Properties predicted by machine learning for possibly hypothetical materials:

Pt3Bi–a-ZrO2 interface by ML-r²SCAN (remark: a learned potential made the glass; this method failed a lab check) -> effective metal work function 4.58 eV
PtSn–a-Al2O3 interface, with 7 interfacial O atoms per nm² by ML-r²SCAN (remark: a learned potential made the glass; this method failed a lab check) -> effective metal work function 5.64 eV